Machine-learning estimates, not calculations

[surrogate DFT-r2SCAN] 3C-silicon carbide, V_{C}-mediated As_{C} diffusion, q = 0: migration barrier = 4.81 eV